Crystal; Space group; Functional; Minimum plasma frequency [eV]
Ga2Ni5SbPt7; Cmmm, no. 65; ML-r²SCAN; 2.88